Cu(111) on LiF(110) (rock salt structure) by ML-r²SCAN+rVV10 with HSE06 band edges => electron barrier 6.15 eV